This document contains no calculations or measurements, only machine-learned estimates of what each named method would give. Some random noise has been added.

When Co at an interstitial site at the Si(001) face beneath a layer of Mg (remark: an idealized interface) is treated with ML-r2SCAN, the segregation energy (best interface site versus semiconductor bulk, negative values favour pile-up) is -2.39 eV.
If you need the pair binding energy (energy of the isolated neutral defects minus that of the neutral pair) for a single Ni atom replacing Al with interstitial F as its nearest neighbour in Al2O3 (C2/m), ML-HSE06 gives 1.1 eV.
The table lists the ML-HSE06 binding energy (separated minus paired, all defects neutral) for one vanadium atom in place of a host Si atom adjacent to Ni occupying one Ge site in SiGe as about 1.9 eV.
The bulk-to-interface transfer energy (dopant energy at the best interface site minus that in the semiconductor) obtained with ML-r2SCAN for one C atom in place of a host Ge atom at the junction of amorphous Ho0.7Si0.3O1.41N0.16 and Ge(001) (remark: an idealized interface; a learned potential made the glass) is -1.02 eV.
ML-r2SCAN+rVV10 | Ag(111) on tetragonal zirconia-type ZrO2(001) with 8.5 S atoms per square nanometre trapped beneath the film (remark: this method failed a lab check: a work of adhesion's change between two substrates) | work of separation (relaxed separated slabs minus the joined interface, per unit area, with the impurity on its preferred side) | 0.54 J/m²
For the interfacial work of separation for the Ca(111)/Al-ended 211 MAX-type Ti2AlC(0001) interface with an amount of F equivalent to 0.57 ML (remark: not checked against measurements), the ML-r2SCAN value is about 1.2 J/m2.
If you need the film-substrate work of separation (including relaxation, with the impurity remaining on the surface where it is more stable) for an interface holding B impurities at 1.2e15 cm⁻² between Bi(0001) and tetragonal zirconia-type ZrO2(101) (remark: not checked against measurements), ML-r2SCAN gives 0.3 J/m2.
Next is the As_Si substitutional defect where BaGe6 (relaxed from COD 4341768) meets Si(110) (remark: an idealized interface), where ML-r2SCAN puts the minimum segregation energy (interface minus semiconductor interior, at the most favourable site) at -1.16 eV.
ML-r2SCAN | Mo(110) in contact with HfO2(001) (tetragonal zirconia structure) across an interface containing S at a coverage of 1 ML (remark: not checked against measurements) | impurity-modified work of separation | about 0.01 J/m2
The table lists the ML-r2SCAN+rVV10 relaxed work of separation for Pt(111) deposited over 3.6e14 atoms/cm² of H on B-ended aluminium diboride-type TiB2(0001) (remark: this method has passed no lab check, and failed one on pairs that react) as about 3.17 J/m2.
Based on ML-r2SCAN, the best-site segregation energy for the P_Ge substitutional defect at the interface that Ge(001) forms with GdSi (remark: an idealized interface) is estimated at -2.6 eV.
Evaluating the work of separation (relaxed separated slabs minus the joined interface, per unit area, with the impurity on its preferred side) for the Mo(110)/matlockite-type LaOCl(001) interface with 10.7 atoms/nm² of O (remark: not checked against measurements) with ML-r2SCAN gives 0.06 J/m2.
